Note: every value here is a machine-learned estimate of the named method's result; none was calculated or measured. Some random noise has been added.

We consider a single Mn interstitial at the buried interface of amorphous SnO2-covered Si(001) (remark: an idealized interface; a learned potential made the glass), for which the surrogate r2SCAN best-site segregation energy (interface minus semiconductor interior) is -0.3 eV.
In the case of PtGa2 on Si(111) with one Al atom in place of a host Si atom at the interface (remark: an idealized interface), the interfacial dopant segregation energy from surrogate r2SCAN is -2.1 eV.
Density functional theory with surrogate HSE06 puts the association energy (energy released on pairing, with all species neutral) for the nearest-neighbour pair of one vanadium atom in an interstitial position and Zn at a site normally held by Ge in SiGe, ordered as zinc blende (the real alloy is random) at 1.78 eV.
Turning to the Ti2Cu3/Si(001) heterointerface hosting an interstitial Ru atom (remark: an idealized interface), the surrogate r2SCAN minimum segregation energy (interface minus semiconductor interior, at the most favourable site) amounts to about -3.1 eV.
Going by surrogate HSE06, the binding energy (cost of moving the two defects far apart, all species neutral) for a pair of adjacent defects in SiGe, ordered as zinc blende (the real alloy is random) comprising the Zr-on-Ge substitution and the H_Ge substitutional defect should be 2.04 eV.
Checked the surrogate HSE06 trap binding energy (last interstitial only, all species neutral, positive if trapped) for an interstitial Ta atom added to a vacancy whose nearest neighbours include two B in germanium and got about 4.8 eV.
If you need the pairing energy (isolated neutral defects minus neutral pair, positive if bound) for Ge with one Pd atom in an interstitial position sitting right next to a single Cl interstitial, surrogate HSE06 gives about 0.7 eV.
Modelling a defect pair in AlAs (F-43m) with an extra Co atom between lattice sites next to the W_i defect (remark: all defects neutral) with surrogate HSE06, one finds that the defect-defect binding energy is 1.2 eV.
For TaC on Si(001) with Pd at an interstitial site at the interface (remark: an idealized interface), the surrogate r2SCAN segregation energy (best interface site versus semiconductor bulk, negative values favour pile-up) is about -1.78 eV.
Method: surrogate r2SCAN; property: segregation energy per dopant atom; structure: B occupying one Si site at the Ir (fcc)/Si(001) interface (remark: an idealized interface); value: -0.69 eV.
The surrogate HSE06 result for the pairwise binding energy of the Si-on-Sb substitution paired with S at a site normally held by Sb at nearest-neighbour distance in GaSb (F-43m) (remark: all defects neutral) is 0.5 eV.
The surrogate HSE06 data give the defect-defect binding energy for the first-neighbour pair formed by an interstitial Al atom and Ge at a site normally held by Si in orthorhombic Si2N2O (remark: all defects neutral) as 1.4 eV.
At the surrogate HSE06 level, the stepwise interstitial binding energy for the defect in Ge made by adding Ag at an interstitial site to a vacancy decorated with four Ga on adjacent substitutional sites (remark: all defects neutral) is 3.3 eV.
Going by surrogate r2SCAN, the segregation energy (negative when the best interface site is more stable than a site inside the semiconductor) for a substitutional Ga atom at the plane of contact between Pt2Sn3 and Si(001) (remark: an idealized interface) should be about -1.0 eV.
The binding energy of the added interstitial obtained with surrogate HSE06 for interstitial Li held at the vacancy-centred In4V cluster in Ge (Fd-3m) (remark: all defects neutral) is 0.96 eV.
The surrogate HSE06 number for the pairwise binding energy of an interstitial Ta atom next to Cu at an interstitial site in Si (remark: all defects neutral) is 0.8 eV.
For a system consisting of RuAl(110)/NiGe(011) (MnP structure) with B at an areal density of 13.3 nm^-2 between film and substrate (remark: this method has passed no lab check, and failed one on pairs that react), the surrogate r2SCAN+rVV10 relaxed work of separation (impurity left on the energetically preferred surface) is about 2.85 J/m².
